| compound | space group | functional | cohesive energy with spin-orbit coupling [eV/atom] |
|---|---|---|---|
| Sr2Mg7Bi | P-4m2 | ML-DFT-r2SCAN | 1.86 |